ML estimates for known or invented materials (not simulated directly):

With ML-r2SCAN with hybrid band edges, we obtain for ML WSe₂ covered by amorphous TbO₁.₂₉N₀.₁₄ (remark: a learned potential made the glass; this method failed a lab check; 4f levels left out) an electron barrier of 2.51 eV.
With ML-DFT-HSE06, we obtain for Na₂ZnTiO₄ [Pca2₁] a formation energy of -2.26 eV per atom.